# Machine-learning estimates (not first-principles results)

Calculations on Pm-3m ScPt(110) on F-43m LiZnN(110) with ML-r²SCAN+rVV10 with HSE06 band edges (remark: this method failed a lab check) yield an n-type Schottky barrier height of 0.35 eV. With ML-DFT (r2SCAN), we obtain for La2ZrCu6 (P6/mmm, hexagonal) a resistivity ρ at 300 K of 41.5 micro-ohm cm. Calculations on YCoRuP2 (I-4m2) with ML-DFT (r2SCAN) yield a heat of formation of -1.05 eV atom⁻¹. Calculations on La4AgAl (012) (P21/m, monoclinic) with ML-DFT (r2SCAN) yield a WF of 3.03 eV. With ML-r²SCAN+D3, we obtain for PbSiSe glass (atomic ratio Pb:Si:Se = 4:17:79) (remark: a learned potential made the glass) an energy of formation (E_form) of -0.18 eV atom⁻¹. With ML-r²SCAN+rVV10, we obtain for Sr3Se2O (P-3m1) (at 300 K) a κL (isotopically pure) of 4.6 W/m·K. Calculations on a vacancy on the O sublattice in HfSi2O6 (C2/c, monoclinic) (defect formation energy minimized over growth conditions) with ML-r²SCAN with HSE06 band edges (remark: further charges may be stable) yield a formation energy with the Fermi level at midgap of 1.05 eV. With ML-hybrid DFT (HSE06), we obtain for Mn2Co4Ge3S12 (I-4, tetragonal) a predicted band gap of 2.30 eV. With ML-r²SCAN+rVV10, we obtain for K2PdCl4(100) [P4/mmm] grown on HfB12(110) [Fm-3m] (remark: this method failed a lab check) a W_sep of 0.66 J/m2. Calculations on a vacancy on the Se sublattice in molybdenum sulfide selenide (MoSeS) (P-3m1, trigonal) with ML-hybrid DFT (HSE06) (remark: further charges may be stable) yield an E(0/-) - E_VBM of 0.83 eV. With ML-DFT (r2SCAN), we obtain for Zr4AlC2Se (P-6m2) a resistivity ρ at 300 K of 25.6 micro-ohm cm. Calculations on LaMg6V4ZnSbO17 (C2/c, monoclinic) with ML-HSEsol yield a static k value of 18.8. Calculations on AlGaSb2(110) contacted by ZrW2 with ML-DFT (r2SCAN) yield a γ_int of 0.57 J/m2. Calculations on CuCaIn2Ga2O8 (Pm, monoclinic) with ML-DFT (r2SCAN) yield an electron effective mass m* of 1.59 mₑ. With ML-DFT (r2SCAN), we obtain for CaSi6N8 (Imm2) a static k value of 13.1. With ML-r²SCAN+rVV10, we obtain for P63/mmc WSe2(0001) on P42/nmc HfO2(101) (remark: this method failed a lab check) a W_sep of 0.39 J/m2.